Approximate values: calculated results with some random noise added.

Note that the approximate r²SCAN (VASP, relaxed) segregation energy from the bulk for the Sb-for-Ge substitution on the amorphous side of the Ti₀.₅₀(Si,Ge)0.50/Si₀.₅Ge₀.₅ junction (sample 11, site 11, local environment: 5 Ti, 2 Ge, 1 Si) is about -0.7 eV.
Approximate r²SCAN (VASP, relaxed) | substitutional As on Si site 1 of plane 5, with 4 Si nearest neighbors, in sample 23 of an amorphous Ti₀.₅₀Si₀.₅₀ contact to Si | segregation energy from the bulk | about -0.35 eV
In approximate r²SCAN (VASP, relaxed), the segregation energy from the bulk associated with S-doped a-Hf₀.₅₀Si₀.₅₀/Si contact sample 4 (dopant on Si site 3, layer 1, coordination: 1 Hf + 4 Si) is -1.62 eV.
Approximate HSE06 (VASP, unrelaxed, datasets: semicore) puts the segregation energy from the bulk for P substituting for Si in the film (site 19, 7 Ti and 2 Si neighbors) of the amorphous Ti₀.₅₀Si₀.₅₀/Si contact (wide sample 5) at about -0.8 eV.
We report the approximate HSE06 + SOC segregation energy from the bulk for P-doped a-Ti₀.₅₀Si₀.₅₀/Si contact sample 7 (dopant on Si site 1, layer 2, coordination: 1 Ti + 4 Si) as about -0.41 eV.
Applied to substitutional In on Si site 1 of plane 2, with 4 Si nearest neighbors, in sample 4 of an amorphous Ti₀.₅₀Si₀.₅₀ contact to Si, approximate r²SCAN (VASP, relaxed, spin orbit: False) gives the segregation energy from the bulk as -0.9 eV.
Applied to Sb-doped a-Pt₀.₅₀Si₀.₅₀/Si contact sample 2 (dopant on Si site 1, layer 1, coordination: 2 Pt + 2 Si), approximate HSE06 + SOC gives the segregation energy from the bulk as about -1.00 eV.
Within approximate HSE06 + SOC, the segregation energy from the bulk for Se substituting for Si in the film (site 2, 4 Ti and 2 Si neighbors) of the amorphous Ti₀.₅₀Si₀.₅₀/Si contact (wide sample 3) comes to -2.23 eV.
As for substitutional P on Si site 2 of plane 4, with 4 Si nearest neighbors, in sample 1 of an amorphous Co₀.₅₀Si₀.₅₀ contact to Si, the segregation energy from the bulk with approximate r²SCAN (Ansatz, unrelaxed) comes out at -0.64 eV.
